Rough figures, taken from calculations and perturbed at random

## monoclinic ZrO2 (P21/c), complex of the Hf-on-Zr substitution and the Ti_Zr substitutional defect at nearest-neighbour separation
approximate HSE06 results
depth of the +1/0 level below the CBM: 5.06 eV

## wurtzite ZnO (P63mc), Cu atom occupying a Zn site next to Ga at a Zn site
approximate HSE06 results
binding energy of the neutral pair: 0.44 eV

## β-Ga2O3 (C2/m), Fe_Ga-Hf_Ga pair
approximate HSE06 results
binding energy of the neutral pair: 1.32 eV

## c-In2O3, Ti on the In sublattice immediately neighbouring N occupying one O site
approximate HSE06 results
transition level above valence band (+3/+2): 1.16 eV

## zinc-blende GaP (F-43m), Te_P-V_Ga pair
approximate HSE06 results
ε(-1/-2) above the valence band maximum: 1.4 eV

## monoclinic HfO2 (P21/c), complex of silicon at a hafnium site and a hafnium vacancy
approximate HSE06 results
remark: Si_Hf–v_Hf(-4) may not be converged; Si_Hf–v_Hf can rearrange into a lower defect; some electrons of Si_Hf(-2) may be the host's own; v_Hf(-4) may not be converged
binding energy evaluated at the conduction band's bottom: 0.32 eV

## wurtzite GaN, Be on Ga's site next to F on N's site
approximate HSE06 results
+1/-1 ionization level above the VBM: 2.85 eV

## wurtzite AlN, complex of a Sc_Al substitution and a Sc_Al substitution
approximate HSE06 results
binding energy (positive if they attract) (between neutral defects): 0.11 eV

## 4H-SiC, vacancy on the Si sublattice in the first coordination shell of an extra O atom between lattice sites
approximate HSE06 results
remark: v_Si–O_i(-2) can rearrange into a lower defect; v_Si–O_i can rearrange into a lower defect; v_Si can rearrange into a lower defect
association energy for v_Si(-2) + O_i(0) → v_Si–O_i(-2): 2.41 eV

## hexagonal La2O3 (P-3m1), O interstitial
approximate HSE06 results
thermodynamic 0/-2 level above the valence band: 2.89 eV

## quartz (SiO2) (P3221), S on O's site next to interstitial K
approximate HSE06 results
remark: S_O–K_i(+1) is lower with its parts further apart; the host may rearrange around S_O–K_i(-1)
transition level above valence band (+1/-1): 6.57 eV

## germanium, P on Ge's site next to interstitial H
approximate HSE06 results
binding energy for all-neutral constituents: 1.42 eV

## SiGe, ordered as zinc blende (the real alloy is random), As_Si-P_Ge pair
approximate HSE06 results
remark: As_Si–P_Ge(+2) can rearrange into a lower defect; As_Si–P_Ge can rearrange into a lower defect
+2/+1 level relative to the VBM: 0.52 eV

## sphalerite ZnSe, interstitial H atom in the first coordination shell of interstitial H
approximate HSE06 results
binding energy (positive if they attract) (H_i(+1) + H_i(+1) → H_i–H_i(+2)): -0.6 eV

## crystalline InGaZnO4, with Ga and Zn ordered in rows, Ga_Zn-Ga_Zn pair
approximate HSE06 results
binding energy (Fermi level at the conduction band's bottom): -0.46 eV

## HfZrO4 (Pc), complex of the O vacancy and a vacant O site, an ordered alloy
approximate HSE06 results
pair binding energy at total charge +1: 0.22 eV

## α-Al2O3, C on Al's site next to C on O's site
approximate HSE06 results
remark: a level of C_Al–C_O may be missing
position of the +3/0 level above the VBM: 3.1 eV

## anatase TiO2 (I41/amd), N in place of one O atom paired with a H_i interstitial
approximate HSE06 results
binding energy with pair and constituents neutral: 2.61 eV

## diamond, nearest-neighbour configuration of a single B atom replacing C and Be at a site normally held by C
approximate HSE06 results
depth of the 0/-1 level below the CBM: 4.48 eV

## GeO2 (P42/mnm), F(i) [+1], rutile
approximate r2SCAN results
hopping barrier for long-range diffusion (along [1 -1 0]): 1.85 eV

## zinc-blende ZnTe, N replacing a Te atom next to a V_Zn vacancy
approximate HSE06 results
remark: N_Te–v_Zn(+2) can rearrange into a lower defect; the host may rearrange around N_Te–v_Zn(+2); N_Te–v_Zn can rearrange into a lower defect
energy gain upon N_Te(-1) + v_Zn(0) + 3 h⁺ → N_Te–v_Zn(+2): 0.73 eV

## cubic Sc2O3 (Ia-3), V_O-V_O pair
approximate HSE06 results
+1/0 charge-state transition energy above the VBM: 4.87 eV

## c-BN, magnesium atom occupying a boron site beside magnesium on the boron site
approximate HSE06 results
fixed-charge binding energy (q = -1): 0.57 eV

## TaN (P-6m2), chromium hopping via vacancies, WC-type, on Ta's site, paired with a vacancy of Ta
approximate r2SCAN results
energy barrier for diffusion (excluding formation) (within the (0 0 1) plane): 3.2 eV

## β-Si3N4, B at a site normally held by Si directly beside one Hf atom in place of a host Si atom
approximate HSE06 results
binding energy, neutral complex from neutral partners: 0.2 eV

## cubic BAs (F-43m), hydrogen interstitial
approximate HSE06 results
transition level above valence band (+1/0): 0.63 eV

## zinc-blende CdTe, V_Cd defect and the Cd vacancy on neighbouring sites
approximate HSE06 results
remark: v_Cd–v_Cd(0) can rearrange into a lower defect; the host may rearrange around v_Cd–v_Cd(0); v_Cd–v_Cd can rearrange into a lower defect
binding energy in the neutral charge state: 0.66 eV

## HfSiO4 (I41/amd), nearest-neighbor pair of an Al_Si substitution and substitutional Al on the Si sublattice
approximate HSE06 results
remark: the host may rearrange around Al_Si–Al_Si(+2)
fixed-charge binding energy for Al_Si(+1) + Al_Si(+1) → Al_Si–Al_Si(+2): 1.41 eV

## diamond cubic Si, extra H atom between lattice sites paired with the Te_Si substitutional defect at nearest-neighbour distance
approximate HSE06 results
pair binding energy at total charge +1: 1.65 eV

## rutile SnO2 (P42/mnm), Al_Sn-V_O complex
approximate HSE06 results
reaction energy gain for Al_Sn(-1) + v_O(+2) → Al_Sn–v_O(+1): 1.09 eV